A fitted model's guesses for real and hypothetical materials

Task: estimate the ML-r²SCAN result for C3Sc2Y2 [C2/m].
Answer: elastic constant C66 62.6 GPa